Surrogate-model predictions

| formula | functional | remark | work of interfacial separation [J/m2] |
|---|---|---|---|
| LaSeF(10-10) on orthorhombic SrZrO3(010) | surrogate r2SCAN+rVV10 | - | 1 |
| Hf3Al3C5(0001) on LaAsTe(001) | surrogate r2SCAN+rVV10 | this method failed a lab check: work of separation | 1.5 |
| cubic C(111) on Xe(110) | surrogate r2SCAN+rVV10 | - | 0.3 |
| Ba3P2O8(0001) on MgI2(0001) | surrogate r2SCAN+rVV10 | - | 0.2 |
| Co2Si(100) on Nb3Si2(100) | surrogate r2SCAN+rVV10 | - | 6.1 |
| SbI3(0001) on GeS(100) | surrogate r2SCAN+rVV10 | - | 0.3 |
| BaMoO4(112) on Bi2Al4O9(001) | surrogate r2SCAN+rVV10 | - | 0.5 |
| LaCd(111) on Ta2O5(100) | surrogate r2SCAN+rVV10 | this method failed a lab check: work of separation | 1.7 |